These calculated values have been blurred a little, so none is exact.

The entry for the 2D heterostructure MgI2/PbI2 records the approximate r²SCAN+rVV10 with HSE06 band edges conduction band lineup (MgI2 measured from PbI2) as about 1.65 eV.
Note that the approximate DFT-r2SCAN minimum segregation energy for barium in tungsten at 450 K is about -4.1 eV.
Result for a nearest-neighbor Hf_Si–O_i pair in β-Si3N4 (P63/m, no. 176), approximate DFT-HSE06 level, binding energy of the complex for neutral defects (> 0 is attractive): 1.08 eV.
Approximate DFT-HSE06 puts the relative energy E_rel at the gallium site in the 1st atomic plane of GaN (main interface site taken as zero) for Mg in place of Al or Ga at the interface of Al0.25Ga0.75N on GaN(0001) (2.85×10¹⁴ per cm²) at 0.0 eV.
We consider F-43m SiC(111)B on Pmc21 InGaN2(100) [wurtzite (11-20)], for which the approximate r²SCAN+rVV10 with HSE06 band edges valence band lineup (SiC measured from InGaN2) is 0.66 eV.
The conduction band lineup (Si measured from Si0.75Ge0.25) that approximate DFT-HSE06 assigns to the interface of Si on Si0.75Ge0.25(001) (remark: the alloy is an ordered stand-in) is about -0.1 eV.
The approximate DFT-r2SCAN prediction for the E_mig for 3D diffusion of Fe migration by the interstitial mechanism in BN (F-43m, zinc-blende, charge 0, unpaired electrons: 2) is 0.99 eV.
Approximate DFT-HSE06 | a nearest-neighbor Ca_Ga–N_O pair in β-Ga2O3 (C2/m, no. 12) | binding energy of the complex for (Ca_Ga-N_O) (q = -1) formed from Ca_Ga (q = -1) + N_O (q = 0) (> 0 is attractive) | -0.27 eV
Our approximate r²SCAN+rVV10 estimate of the work of separation per unit area for an orthorhombic Ru4Si3(010)/B2 YAg(111) junction is 2.61 J m⁻².
If approximate HSE06 + spin-orbit coupling is used for an InAs/In0.4375Ga0.5625As0.25Sb0.75 heterostructure on a (001) GaSb substrate, the resulting valence band lineup (InAs measured from In0.4375Ga0.5625As0.25Sb0.75) is about -0.65 eV.
The table lists the approximate DFT-r2SCAN E_seg (relative to bulk Si0.25Ge0.75) for boron replacing germanium or silicon at the interface between the Ge layer and the Si0.25Ge0.75(001) substrate (0.79·10¹⁴ at./cm²) (remark: the alloy is an ordered stand-in) as about -0.09 eV.
